{"formula": "LaAs2", "sg": "Cc", "case": "O on As's site, in the growth that favours it most", "xc": "ML-r²SCAN with HSE06 band edges", "remark": "further charges may be stable", "formation energy for E_F in the middle of the band gap [eV]": 1.78}